ML-DFT-r2SCAN predicts that the strontium molybdenum oxide Sr<sub>6</sub>MoO<sub>8</sub> in Fm-3m has an elastic shear modulus of 53 GPa.
ML-DFT-HSE06 predicts that a hydrogen interstitial in calcium aluminum carbide CaAlC<sub>2</sub> in C2/m (remark: further charges may be stable) has a (+1/0) donor level above the valence band of 0.95 eV.
ML-r2SCAN+rVV10 with HSE06 band edges gives a film of RuAl(110) on LaGaO<sub>3</sub>(010) a Schottky barrier height for electrons of 2.48 eV.
ML-r2SCAN with HSE06 band edges gives a silicon vacancy defect in Ca<sub>4</sub>MgSi<sub>2</sub>As<sub>6</sub> in Fddd (Δμ at the growth limit of lowest defect ΔH<sub>f</sub>) (remark: further charges may be stable) a defect formation energy at mid-gap of 1.66 eV.